Surrogate-model predictions

rutile SnO2, complex of lithium incorporated on the tin sublattice and antimony incorporated on the tin sublattice / estimated HSE06 hybrid DFT / binding energy E_b for Li_Sn^{1-} + Sb_Sn^{1+} → (Li_Sn-Sb_Sn)^{0} (positive means attraction) 0.77 eV
monoclinic ZrO2, complex of germanium incorporated on the zirconium sublattice and indium incorporated on the zirconium sublattice / estimated HSE06 hybrid DFT / binding energy E_b for Ge_Zr^{0} + In_Zr^{0} → (Ge_Zr-In_Zr)^{0} (positive means attraction) 0.47 eV
HfO2 in Pca21, Mg on Hf's site next to interstitial Mn / estimated HSE06 hybrid DFT / binding energy E_b for Mg_Hf^{1-} + Mn_i^{4+} → (Mg_Hf-Mn_i)^{3+} (positive means attraction) 2.86 eV
4H-SiC, complex of arsenic incorporated on the silicon sublattice and nickel incorporated on the carbon sublattice / ML-estimated HSE06 hybrid DFT / binding energy E_b for neutral defects (positive means attraction) 2.43 eV
HfZrO4 in Pc, complex of lutetium incorporated on the hafnium sublattice and the hydrogen interstitial, an ordered alloy / estimated HSE06 hybrid DFT / binding energy E_b for neutral defects (positive means attraction) 4.92 eV
wurtzite GaN in P63mc, Be on Ga's site next to Hf on Ga's site / ML-predicted HSE06 hybrid DFT / binding energy E_b for Be_Ga^{1-} + Hf_Ga^{1+} → (Be_Ga-Hf_Ga)^{0} (positive means attraction) 0.59 eV
anatase TiO2 in I4_1/amd, complex of magnesium incorporated on the titanium sublattice and strontium incorporated on the titanium sublattice / estimated HSE06 hybrid DFT / binding energy E_b for Mg_Ti^{0} + Sr_Ti^{0} → (Mg_Ti-Sr_Ti)^{0} (positive means attraction) 0.91 eV
h-BN in P6_3/mmc, complex of antisite nitrogen on the boron sublattice and tin incorporated on the boron sublattice / surrogate HSE06 hybrid DFT / binding energy E_b for neutral defects (positive means attraction) 1.36 eV
α-Al2O3 in R-3c, complex of carbon incorporated on the oxygen sublattice and iron incorporated on the aluminum sublattice / ML-estimated HSE06 hybrid DFT / binding energy E_b for C_O^{6+} + Fe_Al^{0} → (C_O-Fe_Al)^{6+} (positive means attraction) 0.63 eV
alpha-quartz SiO2 in P3_221, complex of phosphorus incorporated on the oxygen sublattice and antisite silicon on the oxygen sublattice / ML-HSE06 hybrid DFT / binding energy E_b for P_O^{0} + Si_O^{0} → (P_O-Si_O)^{0} (positive means attraction) 3.12 eV
diamond cubic Si in Fd-3m, interstitial Cr next to interstitial F / ML-estimated HSE06 hybrid DFT / binding energy E_b for Cr_i^{1+} + F_i^{1-} → (Cr_i-F_i)^{0} (positive means attraction) 1.06 eV
zircon-type HfSiO4, complex of aluminum incorporated on the silicon sublattice and strontium incorporated on the silicon sublattice / ML-predicted HSE06 hybrid DFT / binding energy E_b for Al_Si^{1-} + Sr_Si^{2+} → (Al_Si-Sr_Si)^{1+} (positive means attraction) 0.84 eV